At the ML-r²SCAN level, SrCd2P2(10-10) surface (space group No. 164) (from the bulk band edges) shows an ionization energy of 3.24 eV.

At the ML-r2SCAN+rVV10 level, amorphous As8S79Se13 (remark: a learned potential made the glass) shows a density of 2.48 g/cm³.